A fitted model's guesses (not calculations)

According to ML-r2SCAN+rVV10, a-B₄₄C₁₉Sr₃₇ (2.027 g/cm3) (remark: a learned potential made the glass; the potential biases the coordination) has a mean coordination number of 6.1.
According to ML-r2SCAN+rVV10, a-Ge₂₆Sb₅₄Te₂₀ (remark: a learned potential made the glass) has a mean coordination number of 3.1.
According to ML-r2SCAN+rVV10, amorphous Cu₄₂Ta₅₈ alloy (2.895 g/cm3) (remark: a learned potential made the glass; the potential biases the coordination) has a mean coordination number of 9.2.
At the ML-r2SCAN+rVV10 level, a-Ga₂₃Ge₁₀S₄₂Te₂₅ (remark: a learned potential made the glass) shows a mean coordination number of 2.9.
According to ML-r2SCAN, amorphous Ni₅₆P₂₄Ta₂₀ alloy (remark: a learned potential made the glass) has a mean coordination number of 11.4.
At the ML-r2SCAN+rVV10 level, amorphous As₁₈Ge₁₄In₄₂Ta₂₆ alloy (remark: a learned potential made the glass) shows a mean coordination number of 7.7.
According to ML-r2SCAN+rVV10, a-Ge₁₇Se₁₅Ti₆₈ (remark: a learned potential made the glass) has a mean coordination number of 10.8.
At the ML-r2SCAN+rVV10 level, amorphous Au₇₁Ti₂₉ alloy (2.943 g/cm3) (remark: a learned potential made the glass; the potential biases the coordination) shows a mean coordination number of 7.7.
According to ML-r2SCAN+rVV10, a-Ge₂₂P₇Te₇₁ (remark: a learned potential made the glass) has a mean coordination number of 2.6.
According to ML-r2SCAN+rVV10, amorphous Ge24Si43Se33 (remark: a learned potential made the glass) has a mean coordination number of 3.3.
At the ML-r2SCAN+rVV10 level, a-S₅₉Te₂₂Zr₁₉ (remark: a learned potential made the glass) shows a mean coordination number of 3.2.
According to ML-r2SCAN+rVV10, a-Ga₄₂H₃₄N₁₀Si₁₄ (2.577 g/cm3) (remark: a learned potential made the glass; the potential biases the coordination) has a mean coordination number of 4.2.
According to ML-r2SCAN, amorphous Fe₄₁Ni₃₇Sn₂₂ alloy (remark: a learned potential made the glass) has a mean coordination number of 11.8.
At the ML-r2SCAN+rVV10 level, a-Si₀.₅₇N₀.₂₉C₀.₁₄ (2.445 g/cm3) (remark: a learned potential made the glass; the potential biases the coordination) shows a mean coordination number of 3.6.
At the ML-r2SCAN+rVV10 level, a-As₂₂Ge₂₂Sb₂₂Sn₃₄ (remark: a learned potential made the glass) shows a mean coordination number of 3.9.
According to ML-r2SCAN, amorphous Co53Si34B13 (remark: a learned potential made the glass) has a mean coordination number of 11.2.
At the ML-r2SCAN level, a-B₄₇Si₈Sn₄₅ (remark: a learned potential made the glass) shows a mean coordination number of 6.1.
According to ML-r2SCAN+rVV10, amorphous Sb58As28Si14 (remark: a learned potential made the glass) has a mean coordination number of 3.3.
At the ML-r2SCAN+rVV10 level, a-Ge₃₃Se₁₄Te₅₃ (remark: a learned potential made the glass) shows a mean coordination number of 2.7.
According to ML-r2SCAN+rVV10, a-Nb₇₃S₃Y₂₄ (remark: a learned potential made the glass) has a mean coordination number of 12.2.
According to ML-r2SCAN+rVV10, amorphous Sb38P32Se27S3 (remark: a learned potential made the glass) has a mean coordination number of 2.8.
At the ML-r2SCAN level, a-B₆₇W₃₃ (remark: a learned potential made the glass) shows a mean coordination number of 9.7.
At the ML-r2SCAN level, amorphous Fe71B13Hf16 (remark: a learned potential made the glass) shows a mean coordination number of 12.2.
At the ML-r2SCAN+rVV10 level, a-H₆₁Ni₁₆Si₁₂Ta₁₁ (2.545 g/cm3) (remark: a learned potential made the glass; the potential biases the coordination) shows a mean coordination number of 5.5.
According to ML-r2SCAN+rVV10, a-Si₀.₆₅C₀.₃₅ (2.157 g/cm3) (remark: a learned potential made the glass; the potential biases the coordination) has a mean coordination number of 3.8.
According to ML-r2SCAN, amorphous B₃₀Co₁₂Fe₅₄Ta₄ alloy (remark: a learned potential made the glass) has a mean coordination number of 11.9.
According to ML-r2SCAN+rVV10, a-Bi₈Sb₂₆Se₆₆ (remark: a learned potential made the glass) has a mean coordination number of 2.6.
According to ML-r2SCAN+rVV10, a-Ga₂₈H₆₃N₉ (1.821 g/cm3) (remark: a learned potential made the glass; the potential biases the coordination) has a mean coordination number of 4.4.
According to ML-r2SCAN, amorphous Fe41B36Ge23 (remark: a learned potential made the glass) has a mean coordination number of 10.0.
At the ML-r2SCAN+rVV10 level, a-La₇Sn₇₅Te₁₈ (remark: a learned potential made the glass) shows a mean coordination number of 4.2.
According to ML-r2SCAN+rVV10, a-Se₇₀Si₁₁Te₁₉ (remark: a learned potential made the glass) has a mean coordination number of 2.3.
At the ML-r2SCAN+rVV10 level, a-As₄₇Se₃₈Te₁₅ (remark: a learned potential made the glass) shows a mean coordination number of 2.5.